Machine-learning estimates, not calculations

orthorhombic Nb₅B₆(010)/hexagonal Hf(0001) junction by ML-r2SCAN+rVV10 => work of separation 4.46 J/m²
C2/m Hf2Te(001) on F-43m YNiSb(110) by ML-r2SCAN+rVV10 (remark: this method failed a lab check: work of separation) => work of separation 1.33 J/m²
hexagonal Hf₂S(0001)/tetragonal CdSnAs₂(100) junction by ML-r2SCAN+rVV10 (remark: this method failed a lab check: work of separation) => work of separation 2.5 J/m²
Pna21 CdP2(010) on Pnma SrY2O4(001) by ML-r2SCAN+rVV10 => work of separation 0.79 J/m²
Cmcm CaAg(010) on F-43m GaAs(111)B by ML-r2SCAN+rVV10 (remark: this method failed a lab check: work of separation) => work of separation 1.69 J/m²
NaCl-type HoAs(100)/hexagonal Al₅C₃N(0001) junction by ML-r2SCAN+rVV10 (remark: this method failed a lab check: work of separation) => work of separation 0.76 J/m²
chalcopyrite CuBS₂(101)/tetragonal ZnP₂(001) junction by ML-r2SCAN+rVV10 => work of separation 1.13 J/m²
hexagonal TiSe(10-10)/orthorhombic CsS(011) junction by ML-r2SCAN+rVV10 (remark: this method failed a lab check: work of separation) => work of separation 0.23 J/m²
cubic ScPd₃(110)/α-W(100) junction by ML-r2SCAN+rVV10 => work of separation 4.62 J/m²
cubic CoSi(110)/tetragonal Y₂BiO₂(001) junction by ML-r2SCAN+rVV10 => work of separation 2.64 J/m²
cubic MgPd(110)/cubic MgAl₂O₄(110) junction by ML-r2SCAN+rVV10 (remark: this method failed a lab check: work of separation) => work of separation 1.42 J/m²
Pm-3m NdCd(110) on I-4 Ni3P(110) by ML-r2SCAN+rVV10 => work of separation 2.72 J/m²